ZnSi deposited on a-HfSiO4 by ML-r2SCAN meta-GGA (remark: a learned potential made the glass; this method failed a lab check) → metal gate effective work function 4.14 eV
Sc2TeSe2 in Immm, Mg on Sc's site by ML-DD-RSH-CAM (remark: further charges may be stable) → transition level ε(0/−1) measured from the VBM 0.00 eV
non-crystalline hafnium silicon zirconium gallium oxide (Si/(Hf+Si+Zr+Ga) = 0.08, Zr/(Hf+Si+Zr+Ga) = 0.08, Ga/(Hf+Si+Zr+Ga) = 0.04) by ML-r2SCAN+rVV10 (remark: a learned potential made the glass) → modulus of elasticity 142 GPa
Sr0.5Pb0.5Hf0.5Ti0.5O3/La0.5Y0.5LuO3, coherently strained to (001)-oriented PrScO3 by an ML model of a dielectric-dependent hybrid+SOC (remark: this method failed a lab check) → conduction band offset (La0.5Y0.5LuO3 relative to Sr0.5Pb0.5Hf0.5Ti0.5O3) 2.79 eV